Predictions of a model fitted to DFT:

compound  symmetry  functional  remark  result
orthorhombic NbLi$_4$N$_3$  Ibca  ML-DFT-r2SCAN  -  cohesive energy 4.35 eV/atom
orthorhombic ZnAu$_2$S$_4$O$_{16}$  Pmmm  ML-DFT-r2SCAN  -  density 4.43 g/cm³
cubic Pt$_2$Y$_2$S$_7$  Fd-3m  ML-DFT-r2SCAN  -  Young's modulus 133 GPa
PdCu/aluminum nitride (10-10) stack  -  ML-r2SCAN with HSE06 band edges  this method failed a lab check  hole barrier 2.36 eV
tetragonal AuSnLa$_2$C  P4/mmm  ML-DFT-r2SCAN  -  interband ε2 (0.75 eV) 26.6
ErMg(110) (Pm-3m) contact on germanium dioxide (100) (P4$_2$/mnm)  -  ML-r2SCAN+rVV10 with HSE06 band edges  this method failed a lab check; 4f levels left out  hole barrier 3.93 eV
Cu2Sb on Ge(001)  -  ML-r2SCAN with HSE06 band edges  this method failed a lab check  hole barrier 0.09 eV
C4N4S3  Pbcn  ML-r2SCAN + SOC  -  r2SCAN gap with the coupling 2.86 eV